These calculated values have been blurred a little, so none is exact

Formula; Symmetry; Case; Method; Charge-neutral pair binding energy [eV]
diamond cubic Si; Fd-3m; F at an interstitial site immediately neighbouring B on the Si sublattice; approximate HSE06; 1.85